Estimates for ideal, clean interfaces

[ML-r2SCAN+rVV10] P212121 KAs(001) on F-43m Li2AgSb(100): W_sep = 0.73 J/m2
[ML-r2SCAN+rVV10] I4/mmm Pt2Si(100) on Im-3m Fe(100): W_sep = 3.6 J/m2
[ML-r2SCAN+rVV10] Pm-3m LaZn(110)/I4/mmm TaNi2(112) stack: W_sep = 3.36 J/m2
[ML-r2SCAN+rVV10] I4/mmm SnF4(001)/P42/mnm GeO2(100) stack: W_sep = 0.17 J/m2
[ML-r2SCAN+rVV10] I41/amd MoB(001)/Fm-3m DyH2(111) stack: W_sep = 2.65 J/m2
[ML-r2SCAN+rVV10] R-3m NaScO2(10-14)/Pm-3m RbCaF3(100) stack: W_sep = 1.19 J/m2
[ML-r2SCAN+rVV10] R-3c NdAlO3(11-20)/Pnma GdGaO3(100) stack: W_sep = 2.9 J/m2
[ML-r2SCAN+rVV10] I4/mmm Y2BiO2(001) on P63/mmc PtSn(10-11): W_sep = 2.82 J/m2